However they are worded, all statements below give machine-learned estimates of the named method's results, not calculations or measurements. Some random noise has been added.

In this work, the interfacial work of separation for a layer of Sn(100) on a substrate of polar orthorhombic hafnia-type ZrO2(210) with 0.75 ML of H sandwiched between them (remark: not checked against measurements) at the ML-estimated DFT (r2SCAN) level is about 0.2 J m-2.
We consider the V3Ge (relaxed from COD 1538974)/Si(110) interface with the Na_i defect (remark: an idealized interface), for which the ML-estimated DFT (r2SCAN) segregation energy per dopant atom is -1.4 eV.
Within the ML-estimated DFT (r2SCAN) approximation, the bulk-to-interface transfer energy (dopant energy at the best interface site minus that in the semiconductor) for Sb substituting for Si at the buried interface of Al-covered SiGe(110) (remark: an idealized interface) takes the value about -0.9 eV.
For the E_bind (energy released on pairing) for neutral defects for the V_Zn-Ta_Zn associate in zinc-blende ZnSe (F-43m), the ML-estimated hybrid DFT (HSE06) value is 3.2 eV.
The relaxed separation work (lower of the values for leaving the impurity on the film or on the substrate) that ML-estimated DFT (r2SCAN) assigns to W2B(101) coated with AgMg(110), with 3.3e14 C atoms per square centimetre at the boundary (remark: not checked against measurements) is 2.31 J m-2.
In the ML-estimated r2SCAN+rVV10 description of Bi(0001) on MgB-terminated MgB2(10-14) with Mn at a dose of 7.8e14 cm^-2 between them (remark: this method has passed no lab check, and failed one on pairs that react), the film-substrate work of separation (including relaxation, with the impurity remaining on the surface where it is more stable) is 1.65 J m-2.
